These calculated values have been blurred a little, so none is exact.

Within the approximate r²SCAN approximation, the relative energy of the most stable configuration found at 5.45 Å separation (q = -1, closest pair set to zero) for a defect pair of Al at a substitutional site and Sn at a substitutional site (Al$_\text{Si}$–Sn$_\text{Si}$) in Si-I takes the value -0.11 eV.
Evaluating the relative energy of the most stable configuration found at 4.54 Å separation (q = +2, closest pair set to zero) for a defect pair of a F dopant on a N site and an In dopant on a Ga site (F$_\text{N}$–In$_\text{Ga}$) in wurtzite GaN (P6$_{3}$mc, No. 186) with approximate r²SCAN gives 0.05 eV.
The short answer is that the approximate r²SCAN relative energy of the most stable configuration found at 4.36 Å separation (q = 0, closest pair set to zero) for a defect pair of a C antisite on the Si site and a Ge dopant on a Si site (C$_\text{Si}$–Ge$_\text{Si}$) in 4H-SiC (P6$_{3}$mc, No. 186) is about 0.0 eV.
Checked the approximate r²SCAN relative energy of the most stable configuration found at 4.6 Å separation (q = 0, closest pair set to zero) for a defect pair of a Cl dopant on a S site and a Ta dopant on a W site (Cl$_\text{S}$–Ta$_\text{W}$) in 2H-WS$_{2}$ (P6$_{3}$/mmc, No. 194) and got about 0.5 eV.
Note on a defect pair of a Cl dopant on an O site and a Zn dopant on an Al site (Cl$_\text{O}$–Zn$_\text{Al}$) in corundum (Al$_{2}$O$_{3}$): relative energy of the most stable configuration found at 3.86 Å separation (q = 0, closest pair set to zero) with approximate r²SCAN is 0.6 eV.
Entry for a defect pair of As at a substitutional site and Ge at a substitutional site (As$_\text{C}$–Ge$_\text{C}$) in cubic C (Fd-3m, No. 227): approximate r²SCAN relative energy of the most stable configuration found at 3.56 Å separation (q = +1, closest pair set to zero) = -2.1 eV.
What does approximate r²SCAN give for the relative energy of the most stable configuration found at 4.54 Å separation (q = +3, closest pair set to zero) of In on Ga's site next to a vacancy of N in wurtzite GaN (P63mc)? 0.18 eV.
Next is a defect pair of a Ca dopant on an Al site and a S dopant on a N site (Ca$_\text{Al}$–S$_\text{N}$) in w-AlN, where approximate r²SCAN puts the relative energy of the most stable configuration found at 4.37 Å separation (q = 0, closest pair set to zero) at about 0.0 eV.
[approximate r²SCAN] The relative energy of the most stable configuration found at 3.22 Å separation (q = +1, closest pair set to zero) for F on O's site next to La on Al's site in alpha-Al2O3 (R-3c) is about 0.5 eV.
When a defect pair of a F dopant on an O site and a W dopant on a Hf site (F$_\text{O}$–W$_\text{Hf}$) in monoclinic ordered Hf$_{0.5}$Zr$_{0.5}$O$_{2}$ (Pc, No. 7, chemically ordered alloy) is treated with approximate r²SCAN, the relative energy of the most stable configuration found at 3.55 Å separation (q = +3, closest pair set to zero) is about -0.30 eV.
With approximate r²SCAN, the relative energy of the most stable configuration found at 5.13 Å separation (q = +2, closest pair set to zero) for Hf on In's site next to Si on In's site in bixbyite In2O3 (Ia-3) is about 0.16 eV.
The predicted relative energy of the most stable configuration found at 3.85 Å separation (q = +1, closest pair set to zero) for a defect pair of Ga at a substitutional site and S at a substitutional site (Ga$_\text{Si}$–S$_\text{Si}$) in diamond cubic Si (Fd-3m, No. 227), using approximate r²SCAN, is about 1.0 eV.
For reference, the approximate r²SCAN relative energy of the most stable configuration found at 3.61 Å separation (q = +2, closest pair set to zero) for a defect pair of a C dopant on a B site and a C dopant on a B site (C$_\text{B}$–C$_\text{B}$) in cubic BN (F-43m, No. 216) is about -0.3 eV.
